These calculated values have been blurred a little, so none is exact.

[approximate HSE06 with spin–orbit coupling] The conduction-band edge of In₀.₃₇₅Al₀.₆₂₅As₀.₈₁₂₅P₀.₁₈₇₅ above that of In₀.₃₇₅Ga₀.₆₂₅As₀.₅P₀.₅ for an In₀.₃₇₅Ga₀.₆₂₅As₀.₅P₀.₅/In₀.₃₇₅Al₀.₆₂₅As₀.₈₁₂₅P₀.₁₈₇₅ heterostructure on InP(001) is about 0.4 eV.
The approximate HSE06 hybrid DFT data give the binding energy of the complex (neutral pair from neutral constituents, energy released on pairing) for the Ge_Zr–La_Zr center in monoclinic ZrO₂ (P2₁/c) as about 1.15 eV.
When a film of orthorhombic MoO₃(100) on tetragonal Sm₂O₂Te(102) (remark: 4f levels left out) is treated with approximate r2SCAN+rVV10 with HSE06 band edges, the conduction-band edge of MoO₃ above that of Sm₂O₂Te is -1.3 eV.
According to approximate r2SCAN meta-GGA, the highest transition-state energy among solute hops for V_Ag-mediated Co_Ag diffusion in Ag (Fm3̄m, fcc) equals 0.8 eV.
Result for the N_O–Ta_Sn center in rutile SnO₂, approximate HSE06 hybrid DFT level, metastable (2+/+) thermodynamic transition level above the valence band edge: 0.06 eV.
The value we adopt for the approximate r2SCAN+rVV10 with HSE06 band edges conduction-band edge of WSSe above that of MoTeS of WSSe on MoTeS is about 0.86 eV.
System: a MgTe₀.₁₈₇₅S₀.₈₁₂₅/ZnTe₀.₃₇₅Se₀.₆₂₅ heterostructure on MgS₀.₁₈₇₅Se₀.₈₁₂₅(001); functional: approximate HSE06 with spin–orbit coupling; conduction-band edge of ZnSe₀.₆₂₅Te₀.₃₇₅ above that of MgS₀.₈₁₂₅Te₀.₁₈₇₅: about -0.46 eV.
Turning to Fm-3m SrO(100) on P4/nmm SnO(001), the approximate r2SCAN+rVV10 with HSE06 band edges conduction-band edge of SrO above that of SnO amounts to about 3.98 eV.
